Machine-learning estimates, not calculations

| compound | method | remark | result |
|---|---|---|---|
| TaN(100) [Fm-3m] deposited on CsICl2(01-12) [R-3m] | ML-predicted r²SCAN+rVV10 | this method failed a lab check: work of separation | work of interfacial separation 1.4 J m-2 |
| I41/a CaWO4(001) on R-3c Fe2O3(01-12) | ML-predicted r²SCAN+rVV10 | - | work of interfacial separation 1.5 J m-2 |
| NbN(100) [Fm-3m] deposited on Ca4P2O(001) [I4/mmm] | ML-predicted r²SCAN+rVV10 | this method failed a lab check: work of separation | work of interfacial separation 1.05 J m-2 |
| MgCu2(100) [Fd-3m] deposited on NiSi(011) [Pnma] | ML-predicted r²SCAN+rVV10 | - | work of interfacial separation 2.86 J m-2 |
| NbC(100) [Fm-3m] deposited on Te2SO7(010) [Pmn21] | ML-predicted r²SCAN+rVV10 | this method failed a lab check: work of separation | work of interfacial separation 0.64 J m-2 |
| LaCu2(10-11) [P6/mmm] deposited on CoSi(100) [P213] | ML-predicted r²SCAN+rVV10 | - | work of interfacial separation 2.76 J m-2 |
| YbHg(100) [Pm-3m] deposited on Sb2Te2Se(0001) [R-3m] | ML-predicted r²SCAN+rVV10 | this method failed a lab check: work of separation | work of interfacial separation 1.86 J m-2 |
| Cmcm LaRh(010) on Pm-3m ScF3(110) | ML-predicted r²SCAN+rVV10 | this method failed a lab check: work of separation | work of interfacial separation 0.75 J m-2 |
| MgAl2Se4(0001) [R-3m] deposited on AgScO2(01-12) [R-3m] | ML-predicted r²SCAN+rVV10 | - | work of interfacial separation 0.37 J m-2 |
| TaB(010) [Cmcm] deposited on PtCoO2(0001) [R-3m] | ML-predicted r²SCAN+rVV10 | - | work of interfacial separation 7 J m-2 |
| Cu3Al(100) [Pmmn] deposited on K3Sb(0001) [P63/mmc] | ML-predicted r²SCAN+rVV10 | this method failed a lab check: work of separation | work of interfacial separation 0.68 J m-2 |
| SrCaGe(001) [Pnma] deposited on Rb2S(111) [Fm-3m] | ML-predicted r²SCAN+rVV10 | - | work of interfacial separation 0.42 J m-2 |
| Tm(0001) [P63/mmc] deposited on NdCd(111) [Pm-3m] | ML-predicted r²SCAN+rVV10 | - | work of interfacial separation 2.21 J m-2 |
| LiF(100) [Fm-3m] deposited on ScNiSb(100) [F-43m] | ML-predicted r²SCAN+rVV10 | - | work of interfacial separation 0.48 J m-2 |
| HfSiO4(100) [I41/amd] deposited on InGaO3(0001) [P63/mmc] | ML-predicted r²SCAN+rVV10 | - | work of interfacial separation 1.24 J m-2 |
| Sc3InN(110) [Pm-3m] deposited on MnIr(110) [P4/mmm] | ML-predicted r²SCAN+rVV10 | - | work of interfacial separation 2.97 J m-2 |
| P-3m1 BaMg2As2(0001) on Fd-3m C(111) | ML-predicted r²SCAN+rVV10 | - | work of interfacial separation 1.52 J m-2 |
| Pa-3 MgSe2(100) on P4/nmm NdOCl(001) | ML-predicted r²SCAN+rVV10 | - | work of interfacial separation 0.35 J m-2 |
| ScRh3(110) [Pm-3m] deposited on ZnSe(110) [F-43m] | ML-predicted r²SCAN+rVV10 | this method failed a lab check: work of separation | work of interfacial separation 2.26 J m-2 |
| PtIn2(110) [Fm-3m] deposited on Ti5Si3(10-10) [P63/mcm] | ML-predicted r²SCAN+rVV10 | - | work of interfacial separation 3 J m-2 |
| TiB2(10-12) [P6/mmm] deposited on SiO2(001) [I-42d] | ML-predicted r²SCAN+rVV10 | this method failed a lab check: work of separation | work of interfacial separation 2.52 J m-2 |
| YSe(100) [Fm-3m] deposited on ZnSe(100) [F-43m] | ML-predicted r²SCAN+rVV10 | this method failed a lab check: work of separation | work of interfacial separation 1.01 J m-2 |
| NbFeSb(100) [F-43m] deposited on CdGeAs2(100) [I-42d] | ML-predicted r²SCAN+rVV10 | - | work of interfacial separation 2.47 J m-2 |
| Sn(100) [I41/amd] deposited on AgAlSe2(101) [I-42d] | ML-predicted r²SCAN+rVV10 | this method failed a lab check: work of separation | work of interfacial separation 0.66 J m-2 |
| YB2(10-11) [P6/mmm] deposited on PtS(101) [P42/mmc] | ML-predicted r²SCAN+rVV10 | this method failed a lab check: work of separation | work of interfacial separation 2.69 J m-2 |
| Mg(0001) [P63/mmc] deposited on Cu2MgSiSe4(110) [Pmn21] | ML-predicted r²SCAN+rVV10 | this method failed a lab check: work of separation | work of interfacial separation 0.56 J m-2 |
| MgPd(100) [Pm-3m] deposited on ZnCl2(110) [Pna21] | ML-predicted r²SCAN+rVV10 | this method failed a lab check: work of separation | work of interfacial separation 1.03 J m-2 |
| Sc(0001)–α-silicon nitride-structured Si3N4(10−10) interface | ML-predicted r²SCAN+rVV10 | this method failed its lab check | work of separation (WoS) 3.6 J m-2 |
| TaO2(100) [P42/mnm] deposited on ScAlN2(010) [Pmc21] [wurtzite (10-10)] | ML-predicted r²SCAN+rVV10 | this method failed a lab check: work of separation | work of interfacial separation 2.57 J m-2 |
| Ti3Al(20-21) [P63/mmc] deposited on RbTmO2(0001) [R-3m] | ML-predicted r²SCAN+rVV10 | this method failed a lab check: work of separation | work of interfacial separation 0.41 J m-2 |
| Tm(10-10) [P63/mmc] deposited on W(110) [Im-3m] | ML-predicted r²SCAN+rVV10 | - | work of interfacial separation 3.54 J m-2 |
| FeRh(110) [Pm-3m] deposited on TiC(100) [Fm-3m] | ML-predicted r²SCAN+rVV10 | - | work of interfacial separation 3.14 J m-2 |